1. NaCoTiO4 (P-1), (100) surface, from the bulk band edges: ML-HSE06 IP 4.96 eV
2. Sc3As5O12 (I-43m), (100) surface, from the bulk band edges: ML-r2SCAN IP 6.39 eV
3. Eu(BBr4)2 (Pbcn), (111) facet, from the bulk band edges: ML-HSE06 IP 6.42 eV
4. LaTlTeO6 (P4/mmm), (113) facet, from the bulk band edges: ML-HSE06 IP 7.70 eV